Estimates for ideal, clean interfaces

formula, theory, remark, interfacial work of separation [J/m2]
P63/mmc Na3P(0001) on Fd-3m C(111), estimated r²SCAN+rVV10, -, 1.33
R-3m Sb(0001) on P6222 TaGe2(0001), estimated r²SCAN+rVV10, -, 1.15
Pd(111)/B-ended ScB₂(0001) (aluminium diboride structure) stack, estimated r²SCAN+rVV10, "this method has passed no lab check, and failed one on pairs that react", 4.68
B2 TiRe(111)/rhombohedral KLaO₂(0001) junction, estimated r²SCAN+rVV10, this method failed a lab check: work of separation, 0.64
Al₃Sc(111)/ZrN(110) (rock salt structure) stack, estimated r²SCAN+rVV10, "this method has passed no lab check, and failed one on pairs that react", 2.97
orthorhombic CoB(001)/anti-PbCl2-type Cs₂S(100) junction, estimated r²SCAN+rVV10, this method failed a lab check: work of separation, 0.69
orthorhombic Ag₃Sn(001)/orthorhombic BaZnOS(010) junction, estimated r²SCAN+rVV10, this method failed a lab check: work of separation, 0.66
β-WP₂(010)/orthorhombic CoB(001) junction, estimated r²SCAN+rVV10, -, 3.85
Ba(110)/MgF₂(100) (rutile structure) stack, estimated r²SCAN+rVV10, this method failed a lab check: a work of adhesion's change between two substrates, 0.43
fcc Pt(111)/orthorhombic BeSiN₂(010) junction, estimated r²SCAN+rVV10, this method failed a lab check: work of separation, 2.6
hcp Os(0001)/orthorhombic GeSe(100) junction, estimated r²SCAN+rVV10, this method failed a lab check: work of separation, 2.03
cubic ZnS(110)/cubic RbBr(100) junction, estimated r²SCAN+rVV10, -, 0.25
cubic ScAl₃(100)/α-Mg₃Sb₂(101̄1) junction, estimated r²SCAN+rVV10, this method failed a lab check: work of separation, 0.91
monoclinic Sr₂Ru₃O₁₀(100)/hexagonal TiB₂(101̄1) junction, estimated r²SCAN+rVV10, -, 2.74
P-6m2 ZrTe(10-10) on Cmcm CrB(010), estimated r²SCAN+rVV10, -, 2.04
cubic ZrIr₃(111)/hexagonal SrPd₅(0001) junction, estimated r²SCAN+rVV10, -, 4.3
orthorhombic Pt₂Ge₃(100)/chalcopyrite MgGeP₂(110) junction, estimated r²SCAN+rVV10, this method failed a lab check: work of separation, 1.69
C15 YPt₂(110)/B2 ErMg(110) junction, estimated r²SCAN+rVV10, -, 3.43
fluorite-type PtIn₂(110)/monoclinic Ga₄GeO₈(001) junction, estimated r²SCAN+rVV10, this method failed a lab check: work of separation, 1.26
Cmcm Pd3S(001) on Pm-3m LaAlO3(110), estimated r²SCAN+rVV10, this method failed a lab check: work of separation, 1.23
hexagonal Zr(101̄0)/orthorhombic LaRh(001) junction, estimated r²SCAN+rVV10, -, 2.78
Pm-3m ScF3(110) on I4/mmm Sr2ZnN2(001), estimated r²SCAN+rVV10, -, 0.55
hcp Os(0001)/fcc Cu(110) junction, estimated r²SCAN+rVV10, -, 3.84
orthorhombic Ag₃Sn(001)/tetragonal CuAl₂(101) junction, estimated r²SCAN+rVV10, -, 1.79
cubic DyH₂(111)/hexagonal Hf(0001) junction, estimated r²SCAN+rVV10, -, 2.31
Pm-3m LaSn3(110) on Fddd InOF(011), estimated r²SCAN+rVV10, this method failed a lab check: work of separation, 1.64
P21 HfZrO4(001) [ferroelectric hafnia (100)] on F-43m BeS(100), estimated r²SCAN+rVV10, -, 2.23
β′-NbRu(101)/perovskite KMgH₃(110) junction, estimated r²SCAN+rVV10, this method failed a lab check: work of separation, 1.92
TiSi₂(021) (Cmcm)/fluorite-type HgF₂(111) junction, estimated r²SCAN+rVV10, this method failed a lab check: work of separation, 2.58
Fm-3m ScB12(111) on P-31m PbSb2O6(11-20), estimated r²SCAN+rVV10, this method failed a lab check: work of separation, 3.36
cubic TmAu(110)/trigonal AlPO₄(101̄0) junction, estimated r²SCAN+rVV10, this method failed a lab check: work of separation, 1.68
bcc V(110)/tetragonal CoGa₃(100) junction, estimated r²SCAN+rVV10, -, 3.73